amorphous Al₀.₅₁Ta₀.₂₁Sr₀.₁₈Zr₀.₁O₁.₆₇ by ML-r2SCAN with HSE06's shift (remark: a learned potential made the glass; this method failed a lab check) -> estimated E_Tauc 5.25 eV
amorphous Ge₀.₂Te₀.₃₄Se₀.₄₆ by ML-r2SCAN with HSE06's shift (remark: a learned potential made the glass; this method failed a lab check) -> estimated E_Tauc 1.08 eV
amorphous Al80Si12B8 oxynitride with 52% N by ML-r2SCAN with HSE06's shift (remark: a learned potential made the glass; this method failed a lab check) -> estimated E_Tauc 4.54 eV
amorphous In48Ge33Fe19 oxide by ML-r2SCAN with HSE06's shift (remark: a learned potential made the glass; this method failed a lab check) -> estimated E_Tauc 2.93 eV
amorphous Cu82Lu18 oxide by ML-r2SCAN with HSE06's shift (remark: a learned potential made the glass; this method failed a lab check) -> estimated E_Tauc 3.33 eV
melt-quenched amorphous ZrO2-Ta2O5-HfO2 (molar ratio 52.7:19.8:27.5) by ML-r2SCAN with HSE06's shift (remark: a learned potential made the glass; this method failed a lab check) -> estimated E_Tauc 4.87 eV
amorphous Mo-Se-Te (40 at.% Se and 20 at.% Te, balance Mo) by ML-r2SCAN with HSE06's shift (remark: a learned potential made the glass; this method failed a lab check) -> estimated E_Tauc 1.67 eV
amorphous Ta53Ti31Hf16 oxide by ML-r2SCAN with HSE06's shift (remark: a learned potential made the glass; this method failed a lab check) -> estimated E_Tauc 4.35 eV
amorphous Zn₀.₃₉Ge₀.₃W₀.₂₄Hf₀.₀₇O₁.₈₅ by ML-r2SCAN with HSE06's shift (remark: a learned potential made the glass; this method failed a lab check) -> estimated E_Tauc 4.28 eV
amorphous Ga₀.₂₆Ge₀.₂₉S₀.₄₅ by ML-r2SCAN with HSE06's shift (remark: a learned potential made the glass; this method failed a lab check) -> estimated E_Tauc 1.13 eV
amorphous Y52Si40Sr8 oxide by ML-r2SCAN with HSE06's shift (remark: a learned potential made the glass; this method failed a lab check) -> estimated E_Tauc 6.05 eV
amorphous Zr₀.₄₉Nb₀.₃₉Al₀.₁₂O₂.₁₄ by ML-r2SCAN with HSE06's shift (remark: a learned potential made the glass; this method failed a lab check) -> estimated E_Tauc 4.38 eV
amorphous Cu₀.₀₆As₀.₄₃Te₀.₅₁ by ML-r2SCAN with HSE06's shift (remark: a learned potential made the glass; this method failed a lab check) -> estimated E_Tauc 0.68 eV
amorphous La55Fe45 oxide by ML-r2SCAN with HSE06's shift (remark: a learned potential made the glass; this method failed a lab check) -> estimated E_Tauc 4.36 eV
amorphous silicon yttrium magnesium boron oxynitride (Y/(Si+Y+Mg+B) = 0.19, Mg/(Si+Y+Mg+B) = 0.14, B/(Si+Y+Mg+B) = 0.11, N/(N+O) = 0.6) by ML-r2SCAN with HSE06's shift (remark: a learned potential made the glass; this method failed a lab check) -> estimated E_Tauc 4.49 eV
amorphous Al40Hf31Ti29 oxide by ML-r2SCAN with HSE06's shift (remark: a learned potential made the glass; this method failed a lab check) -> estimated E_Tauc 4.31 eV
amorphous hafnium yttrium oxynitride (Y/(Hf+Y) = 0.08, N/(N+O) = 0.16) by ML-r2SCAN with HSE06's shift (remark: a learned potential made the glass; this method failed a lab check) -> estimated E_Tauc 4.07 eV
amorphous Hf60Ti40 oxynitride with 49% N by ML-r2SCAN with HSE06's shift (remark: a learned potential made the glass; this method failed a lab check) -> estimated E_Tauc 3.02 eV
amorphous silicon zirconium oxynitride (Zr/(Si+Zr) = 0.17, N/(N+O) = 0.31) by ML-r2SCAN with HSE06's shift (remark: a learned potential made the glass; this method failed a lab check) -> estimated E_Tauc 4.11 eV
amorphous Sb73Ta27 oxide by ML-r2SCAN with HSE06's shift (remark: a learned potential made the glass; this method failed a lab check) -> estimated E_Tauc 3.64 eV
amorphous Ga5Ag8Se87 by ML-r2SCAN with HSE06's shift (remark: a learned potential made the glass; this method failed a lab check) -> estimated E_Tauc 1.01 eV
amorphous Ge₀.₃₈As₀.₃₄Te₀.₂₈ by ML-r2SCAN with HSE06's shift (remark: a learned potential made the glass; this method failed a lab check) -> estimated E_Tauc 0.43 eV
amorphous Ge₀.₀₆Si₀.₃₁Te₀.₆₃ by ML-r2SCAN with HSE06's shift (remark: a learned potential made the glass; this method failed a lab check) -> estimated E_Tauc 1.10 eV
melt-quenched amorphous SiO2-K2O-Li2O (molar ratio 63.9:23.1:12.9) by ML-r2SCAN with HSE06's shift (remark: a learned potential made the glass; this method failed a lab check) -> estimated E_Tauc 5.65 eV